# Machine-learning estimates for known or invented materials (not calculations)

Crystal, Space group, Theory, Longitudinal wave speed cL [km/s]
Au4La4Ba, Immm, ML-r²SCAN, 2.75
Sc10Ge3Te3, P-62m, ML-r²SCAN, 5.40
NbTi4N2S, Cmmm, ML-r²SCAN, 8.00
PtYb2Sr2SO10, Cmc2_1, ML-r²SCAN, 5.00
HfCrO3, Pnma, ML-r²SCAN+U, 6.06
AuBeTi2, P4/mmm, ML-r²SCAN, 5.06
Ir3Zr2Mg, P4/mmm, ML-r²SCAN, 4.49
Hf4NTe4, Pbam, ML-r²SCAN+rVV10, 3.10
SrRhGeGa2, I4mm, ML-r²SCAN, 4.31
Al7ZnIn7FeIr16, P4mm, ML-r²SCAN, 4.83
Ga4BiSc, P-6m2, ML-r²SCAN, 3.53
GaCoRh2, F-43m, ML-r²SCAN, 5.46